A fitted model's guesses:

We ran ML-r²SCAN on a neutral niobium monovacancy in Nb8Mg [#139] (niobium-rich environment) and found that its formation energy is 2.31 eV. We ran ML-r²SCAN on a neutral copper monovacancy in CuZnO2 [#122] (copper-rich environment) and found that its formation energy is 2.15 eV. When a neutral selenium monovacancy in La2Zn3In6H4Se13 [#82] (selenium-rich environment) is calculated with ML-r2SCAN+rVV10, the formation energy is 1.95 eV. We ran ML-r²SCAN on a neutral iridium monovacancy in Ir19Sc14Sn28 [#139] (iridium-rich environment) and found that its formation energy is -0.15 eV. We ran ML-r2SCAN+rVV10 on a neutral selenium monovacancy in Y2CuInSe4 [#63] (selenium-rich environment) and found that its formation energy is 3.59 eV. We ran ML-r²SCAN on a neutral N vacancy in Be4UN4 [P-31m] (N-rich) and found that its formation energy is 4.16 eV. We ran ML-r2SCAN+U on a neutral molybdenum monovacancy in Gd2Mo4O15 [#14] (molybdenum-rich environment) and found that its formation energy is 10.98 eV. We ran ML-r²SCAN on a neutral oxygen monovacancy in KCaP3O9 [#62] (oxygen-rich environment) and found that its formation energy is 4.00 eV. When a neutral O vacancy in CdTi4(VO4)6 [P-1] (O-rich) is calculated with ML-r²SCAN, the formation energy is 3.47 eV. When a neutral scandium monovacancy in Sc2N3 [#12] (scandium-rich environment) is calculated with ML-r²SCAN, the formation energy is 7.40 eV. When a neutral Mg vacancy in Mg2Rh5GaB2 [P4/mbm] (Mg-rich) is calculated with ML-r²SCAN, the formation energy is 3.03 eV. When a neutral arsenic monovacancy in Pt2As2N [#164] (arsenic-rich environment) is calculated with ML-r²SCAN, the formation energy is 0.98 eV. When a neutral lead monovacancy in Pd2RhPb6Au6 [#5] (lead-rich environment) is calculated with ML-r²SCAN, the formation energy is 1.17 eV. When a neutral boron monovacancy in NdFe6SiB6 [#2] (boron-rich environment) is calculated with ML-r²SCAN, the formation energy is 1.66 eV. We ran ML-r²SCAN on a neutral oxygen monovacancy in NbO(PO4) [#62] (oxygen-rich environment) and found that its formation energy is 4.53 eV. We ran ML-r²SCAN on a neutral hafnium monovacancy in Sr4Hf3ThO12 [#2] (hafnium-rich environment) and found that its formation energy is 16.48 eV. We ran ML-r²SCAN on a neutral dysprosium monovacancy in DyTaO4 [#15] (dysprosium-rich environment) and found that its formation energy is 15.28 eV. When a neutral gallium monovacancy in Ba2AgGa7 [#115] (gallium-rich environment) is calculated with ML-r²SCAN, the formation energy is 0.88 eV. When a neutral oxygen monovacancy in Cu2PdO4 [#12] (oxygen-rich environment) is calculated with ML-r²SCAN, the formation energy is 1.47 eV. We ran ML-r²SCAN on a neutral carbon monovacancy in TiTaInC [#186] (carbon-rich environment) and found that its formation energy is 3.36 eV. When a neutral barium monovacancy in BaTeO4 [#88] (barium-rich environment) is calculated with ML-r²SCAN, the formation energy is 12.08 eV. When a neutral Mg vacancy in YMgIn3 [I-4m2] (Mg-rich) is calculated with ML-r²SCAN, the formation energy is 0.28 eV. We ran ML-r2SCAN+rVV10 on a neutral O vacancy in Sm(NO3)3·6H2O [P-1] (O-rich) and found that its formation energy is 1.05 eV. We ran ML-r²SCAN on a neutral lead monovacancy in PbHfO3 [#140] (lead-rich environment) and found that its formation energy is 4.14 eV.